crystal & space group & system & theory & remark & result \\
\hline
Cu2Ti3O8 & P6222 & - & ML-r²SCANh & - & high-frequency dielectric constant 5.50 \\
Ba$_6$Ra$_4$W$_5$O$_{25}$ & P-43m, no. 215 & neutral O vacancy (V$_\text{O}$), O-rich & ML-r²SCAN+rVV10 & - & energy of formation 4.86 eV \\
CoTi3S6 & P-31c & - & ML-r2SCAN & - & predicted E$_g$ 0.00 eV \\
Bi4TiSi2O12 & I-42d & (110) surface & ML-r²SCAN+rVV10 & - & surface energy 1.00 J m-2 \\
palladium & Fm-3m, no. 225 & isolated Ca solute atom & ML-r2SCAN & - & enthalpy of dissolution of the solute from its elemental form -1.88 eV \\
MoPt$_2$Ge$_2$Si & Pmc2$_1$, no. 26 & - & ML-r2SCAN & - & room-temperature resistivity 34.4 micro-ohm cm \\
tetragonal lead tetrafluoride (001) on top of orthorhombic indium monosulfide (010) & - & - & ML-r²SCAN+rVV10 with HSE06 band edges & - & hole barrier from the film into the substrate -3.33 eV \\
Rh5Sn3 & Pbcm & (001) surface & ML-r2SCAN & - & work function φ 4.53 eV \\
Nb7Ga7S16 & Fm-3m & - & ML-r2SCAN & - & formation energy -0.89 eV atom⁻¹ \\
SrPtAs$_2$O$_5$(210) slab & Pnma, no. 62 & - & ML-r²SCAN+rVV10 & - & valence band maximum below the vacuum level 5.37 eV \\
amorphous C81B8N11 at 3.281 g/cm³ & - & - & ML-r²SCAN+rVV10 & a learned potential made the glass & Young's modulus of elasticity 715 GPa \\
FeRu2 & Cmcm & (151) surface & ML-r2SCAN & - & work function φ 4.73 eV \\
glassy Al$_2$O$_3$-BaO (molar ratio 60:40) & - & - & ML-HSE06 & a learned potential made the glass & predicted band gap including tail states 4.94 eV \\
interface of potassium niobate with calcium zirconate (substrate: CaZrO$_3$(001)) & - & - & an ML model of a dielectric-dependent hybrid + spin-orbit coupling & this method failed a lab check & hole barrier from the first layer into the second layer 0.57 eV \\
orthorhombic Pd$_2$B(110)/orthorhombic magnesium silicon nitride (010) interface & - & - & ML-r²SCAN+rVV10 with HSE06 band edges & this method failed a lab check & n-type Schottky barrier height 3.26 eV \\
crystalline V3ZrC4 on amorphous HfO2 & - & - & ML-r2SCAN & a learned potential made the glass; this method failed a lab check & metal gate effective work function 4.37 eV \\
Sc$_4$C$_2$SBr & R-3m, no. 166 & - & ML-vdW-DF-cx & - & predicted E$_g$ 0.00 eV \\
MgZn$_2$Se$_3$ & Cmc2$_1$, no. 36 & - & ML-r2SCAN & - & modulus of rigidity (G) 23.8 GPa \\
MgTi$_4$Mn$_2$(301) slab & I4/mmm, no. 139 & - & ML-r2SCAN & - & work function φ 4.11 eV \\
Rb$_4$SnGeTe$_6$(101) slab & P1, no. 1 & from the bulk band edges & ML-HSE06 & - & valence band maximum below the vacuum level 4.70 eV \\
La$_4$TiN$_5$ & C2/m, no. 12 & neutral N vacancy (V$_\text{N}$), N-rich & ML-r2SCAN & - & energy of formation 3.01 eV \\
Y–Si–O–N glass (41 at.% Y, 1.3 at.% Si, 45 at.% O and 12.7 at.% N) & - & - & ML-r²SCAN+rVV10 & a learned potential made the glass & energy of formation ΔE$_f$ -3.26 eV atom⁻¹ \\
CeHf$_2$Ni$_{15}$Ge$_5$ & P-3m1, no. 164 & - & ML-r2SCAN & - & room-temperature resistivity 63 micro-ohm cm \\
KNaMgBr$_2$Cl$_2$ & R-3, no. 148 & - & ML-r2SCAN & - & bulk modulus 21.7 GPa \\
Fm-3m NdSe(100) on R-3m CaCN2(01-12) & - & - & ML-r²SCAN+rVV10 with HSE06 band edges & this method failed a lab check; 4f levels left out & n-type Schottky barrier height 1.14 eV \\
cobalt(0001)/1L-HfS$_2$ & - & - & ML-r²SCAN+rVV10 with HSE06 band edges & this method failed a lab check & n-type Schottky barrier height 0.30 eV \\
RbAu$_2$AsO$_4$ & I-42d, no. 122 & - & ML-r2SCAN & - & high-frequency dielectric constant 3.55 \\
Re4Ni4CN3 & Cc & - & ML-r2SCAN & - & modulus of rigidity (G) 132 GPa \\
BaSc$_2$Si$_3$O$_{10}$ & P2$_1$/m, no. 11 & K substitutional on Ba (K$_\text{Ba}$) & ML-r²SCAN with HSE06 band edges & further charges may be stable & ε(-1/0) − E$_v$ 1.39 eV \\
LiNbO3 & R3c & W on Nb's site & ML-r²SCAN with HSE06 band edges & further charges may be stable & ε(0/+1) − E$_v$ 4.26 eV \\
Sr$_4$P$_2$O & I4/mmm, no. 139 & - & ML-r²SCAN and r²SCAN+rVV10 & - & ε(0) 33.1 \\
Sr$_5$Rh$_3$ & P-1, no. 2 & - & ML-r2SCAN & - & formation energy -0.19 eV atom⁻¹ \\